At the ML-DFT (r2SCAN) level, crystalline PtW on amorphous SiO2 (remark: a learned potential made the glass; this method failed a lab check) shows an effective workfunction Φ_eff of 4.76 eV.
According to ML-DFT (r2SCAN), Ga5O6 (gallium oxide) [C2/m, no. 12] has a ΔHf of -1.84 eV/atom.
According to ML-r2SCAN with HSE06 band edges, ScSb on top of AlN(0001) (remark: this method failed a lab check) has a φBn of 2.41 eV.
According to ML-DFT (r2SCAN), intermetallic Y3Mg3Sc2 [Im-3m, no. 229] has a plasma frequency of 2.34 eV.
At the ML-DFT (r2SCAN) level, SrNiIr2Sn4 [P63mc] shows a ΔHf of -0.41 eV/atom.
According to ML-DFT (PBEsol), intermetallic Mo5Ga [Cmmm, no. 65] has a ΔHf of -0.04 eV/atom.
According to ML-DFT (r2SCAN), a (102) slab of Ca4Zn2Ge8Pd3Pt3 [Pccm, no. 49] has a work function Φ of 3.95 eV.
According to ML-DFT (r2SCAN), a CoRh electrode on a-HfO2 (remark: a learned potential made the glass; this method failed a lab check) has an effective workfunction Φ_eff of 4.63 eV.
At the ML-DFT (r2SCAN) level, MgZr6Sb3P [P63, no. 173] shows a ΔHf of -0.90 eV/atom.
According to ML-DFT (r2SCAN), a dilute Sc solute in palladium [Fm-3m, no. 225] has a heat of solution ΔH_sol from the pure element of -3.69 eV.
According to ML-DFT (r2SCAN), double perovskite Sr2HoRuO6 has a static k value of 22.7.
At the ML model of a dielectric-dependent hybrid + SOC level, the interface of CaHfO3 with YLuO3 grown on SrSnO3(001) (remark: this method failed a lab check) shows a ΔEv (CaHfO3 relative to YLuO3) of -0.93 eV.